gallium arsenide channel with an amorphous Tm0.9Zr0.1O1.55 dielectric
functional: ML-r2SCAN with hybrid band edges
remark: a learned potential made the glass; this method failed a lab check; 4f levels left out
barrier height for electrons going from GaAs to Tm0.9Zr0.1O1.55: 1.92 eV

indium phosphide channel with an amorphous Al0.5P0.5O1.45N0.36 dielectric
functional: ML-r2SCAN with hybrid band edges
remark: a learned potential made the glass; this method failed a lab check
barrier height for electrons going from InP to Al0.5P0.5O1.45N0.36: 4.04 eV

InAlAs2 channel with an amorphous Al0.6Sc0.4O1.5 dielectric
functional: ML-r2SCAN with hybrid band edges
remark: a learned potential made the glass; this method failed a lab check
barrier height for electrons going from InAlAs2 to Al0.6Sc0.4O1.5: 2.03 eV

tungsten disulfide monolayer channel with an amorphous Hf2Pr2O7 dielectric
functional: ML-r2SCAN with hybrid band edges
remark: a learned potential made the glass; this method failed a lab check; 4f levels left out
barrier height for electrons going from WS2 to Hf2Pr2O7: 3.00 eV

germanium channel with an amorphous B0.5La0.5O0.91N0.39 dielectric
functional: ML-r2SCAN with hybrid band edges
remark: a learned potential made the glass; this method failed a lab check
barrier height for electrons going from Ge to B0.5La0.5O0.91N0.39: 2.68 eV

gallium arsenide channel with an amorphous Nb0.9Zr0.1O2.45 dielectric
functional: ML-r2SCAN with hybrid band edges
remark: a learned potential made the glass; this method failed a lab check
barrier height for electrons going from GaAs to Nb0.9Zr0.1O2.45: 0.58 eV

4H-SiC channel with an amorphous Zr0.9Ti0.1O2 dielectric
functional: ML-r2SCAN with hybrid band edges
remark: a learned potential made the glass; this method failed a lab check
barrier height for electrons going from 4H-SiC to Zr0.9Ti0.1O2: 0.15 eV

4H-SiC channel with an amorphous Nb2Mg2O7 dielectric
functional: ML-r2SCAN with hybrid band edges
remark: a learned potential made the glass; this method failed a lab check
barrier height for electrons going from 4H-SiC to Nb2Mg2O7: -0.09 eV

gallium nitride channel with an amorphous GaO1.71Zn0.19 dielectric
functional: ML-r2SCAN with hybrid band edges
remark: a learned potential made the glass; this method failed a lab check
barrier height for electrons going from GaN to Ga1O1.71Zn0.19: 0.27 eV

amorphous Nb0.7Al0.3O2.2 on Ge
functional: ML-r2SCAN with hybrid band edges
remark: a learned potential made the glass; this method failed a lab check
barrier height for electrons going from Ge to Nb0.7Al0.3O2.2: 1.35 eV

gallium nitride channel with an amorphous Tm0.8Al0.2O1.5 dielectric
functional: ML-r2SCAN with hybrid band edges
remark: a learned potential made the glass; this method failed a lab check; 4f levels left out
barrier height for electrons going from GaN to Tm0.8Al0.2O1.5: 1.61 eV

InGaAs2 channel with an amorphous La0.8Y0.2O1.29N0.14 dielectric
functional: ML-r2SCAN with hybrid band edges
remark: a learned potential made the glass; this method failed a lab check
barrier height for electrons going from InGaAs2 to La0.8Y0.2O1.29N0.14: 2.26 eV

amorphous Dy0.8La0.2O1.5 on GaN
functional: ML-r2SCAN with hybrid band edges
remark: a learned potential made the glass; this method failed a lab check; 4f levels left out
barrier height for electrons going from GaN to Dy0.8La0.2O1.5: 1.39 eV

gallium nitride channel with an amorphous Ti0.8La0.2O1.63N0.18 dielectric
functional: ML-r2SCAN with hybrid band edges
remark: a learned potential made the glass; this method failed a lab check
barrier height for electrons going from GaN to Ti0.8La0.2O1.63N0.18: 0.64 eV

4H-SiC channel with an amorphous Ti0.7Si0.3O2 dielectric
functional: ML-r2SCAN with hybrid band edges
remark: a learned potential made the glass; this method failed a lab check
barrier height for electrons going from 4H-SiC to Ti0.7Si0.3O2: 0.19 eV

gallium nitride channel with an amorphous Mg0.7Al0.3O0.84N0.21 dielectric
functional: ML-r2SCAN with hybrid band edges
remark: a learned potential made the glass; this method failed a lab check
barrier height for electrons going from GaN to Mg0.7Al0.3O0.84N0.21: 0.91 eV

amorphous Ga0.8Mg0.2O1.4 on Si
functional: ML-r2SCAN with hybrid band edges
remark: a learned potential made the glass; this method failed a lab check
barrier height for electrons going from Si to Ga0.8Mg0.2O1.4: -0.27 eV

silicon channel with an amorphous Ta2Zn2O7 dielectric
functional: ML-r2SCAN with hybrid band edges
remark: a learned potential made the glass; this method failed a lab check
barrier height for electrons going from Si to Ta2Zn2O7: 0.83 eV

amorphous Hf0.8Sm0.2O1.9 on Ge
functional: ML-r2SCAN with hybrid band edges
remark: a learned potential made the glass; this method failed a lab check; 4f levels left out
barrier height for electrons going from Ge to Hf0.8Sm0.2O1.9: 2.72 eV

germanium channel with an amorphous In0.7Hf0.3O1.65 dielectric
functional: ML-r2SCAN with hybrid band edges
remark: a learned potential made the glass; this method failed a lab check
barrier height for electrons going from Ge to In0.7Hf0.3O1.65: 0.09 eV

indium arsenide channel with an amorphous Ba0.5Zn0.5O0.73N0.18 dielectric
functional: ML-r2SCAN with hybrid band edges
remark: a learned potential made the glass; this method failed a lab check
barrier height for electrons going from InAs to Ba0.5Zn0.5O0.73N0.18: 1.82 eV

tungsten diselenide monolayer channel with an amorphous Si2Tm2O7 dielectric
functional: ML-r2SCAN with hybrid band edges
remark: a learned potential made the glass; this method failed a lab check; 4f levels left out
barrier height for electrons going from WSe2 to Si2Tm2O7: 2.03 eV

molybdenum disulfide monolayer channel with an amorphous Y0.8Mg0.2O1.4 dielectric
functional: ML-r2SCAN with hybrid band edges
remark: a learned potential made the glass; this method failed a lab check
barrier height for electrons going from MoS2 to Y0.8Mg0.2O1.4: 3.44 eV

amorphous N0.7Ga0.3O2.2 on GaN
functional: ML-r2SCAN with hybrid band edges
remark: a learned potential made the glass; this method failed a lab check
barrier height for electrons going from GaN to N0.7Ga0.3O2.2: 2.52 eV

tungsten disulfide monolayer channel with an amorphous Al0.7La0.3O1.5 dielectric
functional: ML-r2SCAN with hybrid band edges
remark: a learned potential made the glass; this method failed a lab check
barrier height for electrons going from WS2 to Al0.7La0.3O1.5: 2.66 eV

amorphous Dy2Ca2O5 on 4H-SiC
functional: ML-r2SCAN with hybrid band edges
remark: a learned potential made the glass; this method failed a lab check; 4f levels left out
barrier height for electrons going from 4H-SiC to Dy2Ca2O5: -0.44 eV

InGaAs2 channel with an amorphous Zr0.9Si0.1O1.22N0.52 dielectric
functional: ML-r2SCAN with hybrid band edges
remark: a learned potential made the glass; this method failed a lab check
barrier height for electrons going from InGaAs2 to Zr0.9Si0.1O1.22N0.52: 1.85 eV

amorphous Sc0.6Zr0.4O1.7 on 4H-SiC
functional: ML-r2SCAN with hybrid band edges
remark: a learned potential made the glass; this method failed a lab check
barrier height for electrons going from 4H-SiC to Sc0.6Zr0.4O1.7: 0.46 eV

tungsten diselenide monolayer channel with an amorphous dysprosium disilicate dielectric
functional: ML-r2SCAN with hybrid band edges
remark: a learned potential made the glass; this method failed a lab check; 4f levels left out
barrier height for electrons going from WSe2 to Dy2Si2O7: 2.15 eV

4H-SiC channel with an amorphous Nb0.8La0.2O2.3 dielectric
functional: ML-r2SCAN with hybrid band edges
remark: a learned potential made the glass; this method failed a lab check
barrier height for electrons going from 4H-SiC to Nb0.8La0.2O2.3: -0.15 eV

amorphous Ti0.8Al0.2O1.9 on monolayer WS2
functional: ML-r2SCAN with hybrid band edges
remark: a learned potential made the glass; this method failed a lab check
barrier height for electrons going from WS2 to Ti0.8Al0.2O1.9: 0.18 eV

InGaAs2 channel with an amorphous Al0.7Ta0.3O1.54N0.17 dielectric
functional: ML-r2SCAN with hybrid band edges
remark: a learned potential made the glass; this method failed a lab check
barrier height for electrons going from InGaAs2 to Al0.7Ta0.3O1.54N0.17: 2.56 eV